# Estimates from a network trained on simulations (not simulated directly)

We ran ML-r2SCAN on the nickel–palladium anti-site defect pair in Ni₇PdZn₈ [#2] (charge: 0) and found that its energy to exchange two nearby atoms is -0.08 eV.
When the chromium–germanium anti-site defect pair in LaCrGe₃ [#194] (charge: 0) is calculated with ML-r2SCAN, the energy to exchange two nearby atoms is 2.47 eV.
We ran ML-r2SCAN on the indium–titanium anti-site defect pair in Co₂TiIn [#225] (charge: 0) and found that its energy to exchange two nearby atoms is 1.47 eV.
When the silver–palladium anti-site defect pair in Pd₅AgSb [#123] (charge: 0) is calculated with ML-r2SCAN, the energy to exchange two nearby atoms is 0.10 eV.
We ran ML-r2SCAN on the arsenic–strontium anti-site defect pair in Sr₈AsN₄ [#12] (charge: 0) and found that its energy to exchange two nearby atoms is 4.37 eV.
We ran ML-r2SCAN on the yttrium–titanium anti-site defect pair in LaYTi [#129] (charge: 0) and found that its energy to exchange two nearby atoms is 0.82 eV.
When the lead–calcium anti-site defect pair in Pb₂CaC₆O₆N₆ [#148] (charge: 0) is calculated with ML-r2SCAN, the energy to exchange two nearby atoms is 0.58 eV.
When the barium–calcium anti-site defect pair in Ba₂CaPd₃O₆ [#69] (charge: 0) is calculated with ML-r2SCAN, the energy to exchange two nearby atoms is 1.93 eV.
We ran ML-r2SCAN on Ni and Zn on each other's sites in Si2Ni9Zn [P4/mmm] (charge: 0) and found that its energy to exchange two nearby atoms is 0.07 eV.
When Bi and Ru on each other's sites in Bi2Ru2O7 [Fd-3m] (charge: 0) is calculated with ML-r2SCAN, the energy to exchange two nearby atoms is 2.39 eV.
We ran ML-r2SCAN+U on Ga and Mo on each other's sites in GaMoO3 [P21/m] (charge: 0) and found that its energy to exchange two nearby atoms is 1.92 eV.
We ran ML-r2SCAN on the nickel–cerium anti-site defect pair in Ce₂NiB₁₀ [#55] (charge: 0) and found that its energy to exchange two nearby atoms is 5.94 eV.
We ran ML-r2SCAN on the tin–niobium anti-site defect pair in NbSn₂ [#227] (charge: 0) and found that its energy to exchange two nearby atoms is 2.34 eV.
We ran ML-r2SCAN on Cr and Pd on each other's sites in Cr2Ru3Pd [P4/mmm] (charge: 0) and found that its energy to exchange two nearby atoms is 0.08 eV.
When the gallium–indium anti-site defect pair in ordered In₀.₂₅Ga₀.₇₅ [#136] (charge: 0) is calculated with ML-r2SCAN, the energy to exchange two nearby atoms is 0.17 eV.
When the palladium–titanium anti-site defect pair in TiPdGe [#62] (charge: 0) is calculated with ML-r2SCAN, the energy to exchange two nearby atoms is 1.85 eV.